Surrogate-model predictions (not first-principles results)

compound & space group & method & E$_f$ [eV per atom] \\
\hline
AsScN$_2$ & C2/m & ML-r2SCAN & -0.87 \\
SiRuO5 & P4/n & ML-r2SCAN & -1.64 \\